crystal, space group, system, method, ionization potential (IP) [eV]
(100) Li₃ScAl₂C₃ surface, Imm2, from the bulk band edges, ML-hybrid DFT (HSE06), 3.5
RaSe, Fm-3m, "(110) surface, from the bulk band edges", ML-r²SCAN+rVV10, 4.5
K4O4S3, Amm2, "(100) surface, from the bulk band edges", ML-hybrid DFT (HSE06), 4.6
PbHfO3, Pm-3m, "(100) surface, from the bulk band edges", ML-hybrid DFT (HSE06), 5.8
(131) CsK₃Br₄ surface, Cmmm, from the bulk band edges, ML-hybrid DFT (HSE06), 6.5
Ca3(PO4)2, R-3m, "(0001) surface, from the bulk band edges", ML-hybrid DFT (HSE06), 5.5
(100) YNMO surface, C2/m, from the bulk band edges, ML-r²SCAN+U, 5.4
(100) Ca₂HfTiO₆ surface, P2₁/c, from the bulk band edges, ML-hybrid DFT (HSE06), 7.5
(100) Mg₂Sn₆As₃P₉Se₄ surface, C2/c, from the bulk band edges, ML-hybrid DFT (HSE06), 5.1
(010) V₂MoP₈Se₄O₃₆ surface, Imm2, from the bulk band edges, ML-hybrid DFT (HSE06), 9.4
(11-20) magnesium metaphosphate surface, P-31m, from the bulk band edges, ML-DFT (r2SCAN), 8.9
(101) Hf₂TiGe₆O₁₈ surface, P-4m2, from the bulk band edges, ML-DFT (r2SCAN), 7.7
RbAg3Se2, C2/m, "(010) surface, from the bulk band edges", ML-hybrid DFT (HSE06), 4.9
(10-14) LiVF₃ surface, R3c, from the bulk band edges, ML-hybrid DFT (HSE06), 4.8
(101) PbNiP₂O₇ surface, P-1, from the bulk band edges, ML-r²SCAN+U, 7.3
(11-20) SrMgO₃ surface, P6₃mc, from the bulk band edges, ML-hybrid DFT (HSE06), 5.9